We used a machine-learned model to estimate what the named method would give for every value below; these are not calculations or measurements. Some random noise has been added.

When the v_In-Ru_In complex in zinc-blende indium(III) phosphide (#216) is treated with surrogate HSE06 hybrid DFT, the binding energy Eb (neutral defects, isolated defects minus complex) is about 0.3 eV.
Q: What is the surrogate r2SCAN meta-GGA relaxed interfacial work of separation for W(110)/ζ-Fe2N-type V$_{2}$C(111) with sulfur at 5.6 atoms per nm² between film and substrate (remark: not checked against measurements)? A: 1.8 J/m².
For Ag(111) on Ti-terminated 211 MAX-type Ti$_{2}$SC(0001) with hydrogen at 1/4 monolayer coverage trapped beneath the film (remark: this method has passed no lab check, and failed one on pairs that react), we find the surrogate r2SCAN+rVV10 work of separation to be 2.7 J/m².
Q: What is the surrogate HSE06 hybrid DFT interstitial trapping energy for the platinum interstitial trapped by a vacant site bordered by two Zn in substitutional positions in diamond-cubic germanium (remark: all defects neutral)? A: 3.35 eV.
With exchange and correlation described by surrogate r2SCAN meta-GGA, the relaxed separation energy per unit area for the Cd(0001)-on-SiC(110) (zinc blende type) interface carrying aluminum at a coverage of 0.80 ML (remark: not checked against measurements) is 0.98 J/m².
The surrogate r2SCAN meta-GGA data give the dopant segregation energy (positive if the dopant prefers the semiconductor interior to every interface site) for a single aluminum atom replacing Si at the interface between a-Ta$_{0.6}$Si$_{0.4}$O$_{2.3}$ and Si(100) (remark: an idealized interface; a learned potential made the glass) as -0.97 eV.
Result for As on O's site next to Bi on O's site in rutile GeO2 (P42/mnm), surrogate HSE06 hybrid DFT level, E_bind for neutral defects (isolated defects minus complex): 0.7 eV.
Estimated binding energy (positive if they attract) (between neutral defects) for Br on Te's site next to C on Zn's site in ZnTe (F-43m) (surrogate HSE06 hybrid DFT): 0.7 eV.
For interstitial scandium at an interface site in the Ca$_{5}$Ge$_{3}$/Si(100) stack (remark: an idealized interface), surrogate r2SCAN meta-GGA gives the segregation energy (best interface site versus semiconductor bulk, negative values favour pile-up) as -1.4 eV.
Property: E_bind (neutral pair from neutral constituents, > 0 is attractive); system: the complex formed by Te on the O site and C on the O site (Te(O)–C(O)) in wurtzite BeO; surrogate HSE06 hybrid DFT value: 3.1 eV.
In the surrogate HSE06 hybrid DFT description of a complex of Bi on the As site and a Mn interstitial in zinc-blende aluminum arsenide, the binding energy (positive if they attract) (between neutral defects) is about 0.3 eV.
The surrogate r2SCAN meta-GGA data give the bulk-to-interface segregation energy for a single gold interstitial at the buried interface of NbGe$_{2}$-covered Ge(110) (remark: an idealized interface) as about -2.9 eV.
